Task: estimate the ML-r2SCAN result for a-SiMgON (22.6 at.% Si, 18.5 at.% Mg, 49.5 at.% O and 9.4 at.% N) (remark: a learned potential made the glass).
Answer: formation energy per atom (ΔEf) -2.6 eV per atom

Q: What does ML-r2SCAN give for a-SiTaLaON (25.4 at.% Si, 6.7 at.% Ta, 3.2 at.% La, 49.9 at.% O and 14.9 at.% N) (remark: a learned potential made the glass)?
A: The formation energy per atom (ΔEf) is -2.5 eV per atom.